Estimates, from a fitted model

# ML-estimated enthalpy of formation ΔH_f [eV atom⁻¹]; ML-estimated melting point T_m [K]; ML-estimated thermal conductivity [W/(m K)]; ML-estimated bulk modulus B [GPa]
LiGaBi4O8: -1.48, 1136, 1.10, 65
Ga2Te [P6/mmm]: -0.26, 732, 13.4, 38
Te₂Zn: -0.34, 984, 1.52, 47
LiYCl₄: -2.45, 843, 1.43, 29
Cr₀.₆₇Se₁.₅₂S₀.₄₈: -0.54, 937, 2.27, 40
Rb₂TaBr₇: -1.54, 828, 0.437, 10
Zn₂NaReO₆: -1.77, 1158, 2.19, 80
Y(NbO₃)₃: -3.12, 1832, 1.78, 140
F₆NiTl₂: -1.96, 826, 1.17, 36
NaOH₂: -1.09, 543, 6.1, 16
BSb₃: 0.05, 887, 15.9, 59
CoZn: -0.11, 1321, 43.7, 150
Sr₁₃ZrW₃N₁₆: -1.10, 1777, 2.20, 80
Sn₃As₄: -0.10, 735, 12.5, 48
NaSO3: -1.82, 725, 1.75, 29
La₂Pt₂O₇: -2.19, 1957, 5.3, 180
Zr₃Pd₄ [R3̄]: -0.78, 1557, 5.9, 150
KTlBr4: -1.06, 553, 0.498, 12
Na₇ScSi₆O₁₇: -2.92, 1381, 2.36, 64
LuOF [P21/c]: -4.19, 2355, 5.7, 140
zinc hydride (ZnH₂): 0.04, 417, 5.01, 23
FeAg2GeS4: -0.42, 1101, 0.78, 62
CsBr3: -1.11, 516, 0.390, 7.3
FeCu₂SnTe₄: -0.18, 904, 2.61, 48